Surrogate-model predictions

| Formula | Functional | Remark | Result |
|---|---|---|---|
| orthorhombic Si2N2O(100) covered by tetragonal MnGa(001) | ML-estimated r2SCAN+rVV10 | this method failed a lab check: work of separation | work of interfacial separation 2.68 J m⁻² |
| tetragonal SrZnF4(001) covered by tetragonal ZnAl2Se4(001) | ML-estimated r2SCAN+rVV10 | - | work of interfacial separation 1.18 J m⁻² |
| R-3c Ni3C(11-23) on Pm-3m K3AuO(110) | ML-estimated r2SCAN+rVV10 | this method failed a lab check: work of separation | work of interfacial separation 0.75 J m⁻² |
| tetragonal AcOBr(001) covered by hexagonal Li3As(10-11) | ML-estimated r2SCAN+rVV10 | - | work of interfacial separation 0.28 J m⁻² |
| cubic CuI(111)B covered by cubic RuAl(111) | ML-estimated r2SCAN+rVV10 | this method failed a lab check: work of separation | work of interfacial separation 2.05 J m⁻² |
| Sr(001) on V2C(111) (ζ-Fe2N structure) | ML-estimated r2SCAN+rVV10 | this method has passed no lab check, and failed one on pairs that react | work of separation (WoS) 1.83 J m⁻² |
| orthorhombic ScGe2(010) covered by cubic HfRu(111) | ML-estimated r2SCAN+rVV10 | - | work of interfacial separation 4.23 J m⁻² |
| Ru(0001) on LiYF4(101) (scheelite structure) | ML-estimated r2SCAN+rVV10 | this method failed a lab check: a work of adhesion's change between two substrates | work of separation (WoS) 0.59 J m⁻² |
| P63/mmc Na3P(10-10) on Pmc21 ScAlN2(010) [wurtzite (10-10)] | ML-estimated r2SCAN+rVV10 | - | work of interfacial separation 1.18 J m⁻² |
| tetragonal In(101) covered by TiSi2(010) [Cmcm] | ML-estimated r2SCAN+rVV10 | - | work of interfacial separation 2.01 J m⁻² |
| monoclinic Al2O3(100) covered by tetragonal Sn(101) | ML-estimated r2SCAN+rVV10 | this method failed a lab check: work of separation | work of interfacial separation 0.32 J m⁻² |
| tetragonal CdZnTe2(100) [zincblende (110)] covered by cubic Mg2Ge(110) | ML-estimated r2SCAN+rVV10 | - | work of interfacial separation 1.28 J m⁻² |